To the reader: each result here is what a machine-learned model estimates the named functional would give, not a calculation or measurement. Some random noise has been added.

Going by ML-estimated r2SCAN, the segregation energy (best interface site versus semiconductor bulk, negative values favour pile-up) for an interstitial Fe atom in the interfacial region of AuCu/Ge(110) (remark: an idealized interface) should be -2.0 eV.
ML-estimated HSE06 | an extra Nb atom between lattice sites and a single Na atom replacing Si in adjacent positions in the SiGe, ordered as zinc blende (the real alloy is random) lattice | pair dissociation energy (energy needed to split the neutral pair into isolated neutral defects) | 2.4 eV
Turning to the vacancy-centred BiBeV cluster in germanium (remark: all defects neutral), the ML-estimated HSE06 total vacancy-dopant binding energy amounts to 2.24 eV.
Checked the ML-estimated HSE06 pair binding energy for O at a site normally held by N immediately neighbouring one Sb atom in place of a host Si atom in Si3N4 (P63/m) (remark: all defects neutral) and got about 1.2 eV.
